Surrogate-model predictions

With ML-estimated r2SCAN+rVV10, we obtain for t-HfO2(001) covered by β-TeO3(01-12) an interfacial work of separation of 2.24 J/m². With ML-estimated r2SCAN+rVV10, we obtain for Sr(111) on Ti-ended Mn5Si3-structured Ti5Si3(10−11) (remark: this method has passed no lab check, and failed one on pairs that react) an interfacial work of separation of 1.75 J/m².